Estimated by a model fitted to DFT

ML-predicted r²SCAN+rVV10 predicts that I41/a CaZnF4(112) on R-3m YOF(0001) has a work of interfacial separation of 1.24 J/m².
ML-predicted r²SCAN+rVV10 predicts that TiAl(101) on TiAl-ended Ti3AlN(001) (antiperovskite structure) (remark: this method has passed no lab check, and failed one on pairs that react) has a work of separation (WoS) of 3.1 J/m².
ML-predicted r²SCAN+rVV10 predicts that cubic LaPb3(110)/orthorhombic Nb2C(100) has a work of interfacial separation of 2.77 J/m².
ML-predicted r²SCAN+rVV10 gives hexagonal Dy(10-10)/tetragonal Ni2B(211) a work of interfacial separation of 3.89 J/m².
ML-predicted r²SCAN+rVV10 gives fcc Al(100)/orthorhombic Si2N2O(100) (remark: this method failed a lab check: work of separation) a work of interfacial separation of 2.52 J/m².
ML-predicted r²SCAN+rVV10 gives I4/mcm Mo5Si3(110) on R3m NiS(11-20) a work of interfacial separation of 3.06 J/m².
ML-predicted r²SCAN+rVV10 gives P63/mmc RhTe(10-10) on C2/c Li3TaO4(001) (remark: this method failed a lab check: work of separation) a work of interfacial separation of 0.33 J/m².
ML-predicted r²SCAN+rVV10 gives P4/mmm TaRu(110) on P4/nmm NaMgAs(001) (remark: this method failed a lab check: work of separation) a work of interfacial separation of 1.2 J/m².